{"compound": "amorphous Bi68Ta18Ti14 oxide", "method": "ML-r2SCAN+rVV10", "remark": "a learned potential made the glass", "E_form [eV per atom]": -2.0}
{"compound": "tetragonal Ag2MoS4", "space_group": "I-42m", "method": "ML-r2SCAN+D4", "bulk modulus [GPa]": 23}
{"compound": "Zn2GeP4", "space_group": "Fddd", "system": "Zn and Ge on each other's sites, charge: 0", "method": "ML-r²SCAN", "formation energy of a close antisite pair [eV]": 0.9}
{"compound": "orthorhombic Ga5In5Rh2Sc6Y6", "space_group": "Cmc2_1", "method": "ML-r²SCAN", "remark": "without LO-TO splitting", "highest phonon wavenumber at q = 0 (without LO–TO splitting) [1/cm]": 253}
{"compound": "rhombohedral GaInP2", "space_group": "R3m", "system": "substitutional Cr on the Ga site (CrGa)", "method": "ML-HSE06", "remark": "further charges may be stable", "donor level (+1/0) above E_v [eV]": 0.0}
{"compound": "monoclinic AsCl6Cs2K", "space_group": "P2_1", "system": "neutral missing Cl atom (VCl), Cl-rich regime", "method": "ML-r2SCAN+rVV10", "formation enthalpy [eV]": 2.7}
{"compound": "tetragonal BiKMn", "space_group": "P4/nmm", "method": "ML-r2SCAN+rVV10", "hole effective mass m_p* [m_0]": 0.6}
{"compound": "a-Nb0.7Ta0.15W0.15O2.58", "method": "ML-r2SCAN+rVV10", "remark": "a learned potential made the glass", "density ρ [g/cm^3]": 4.7}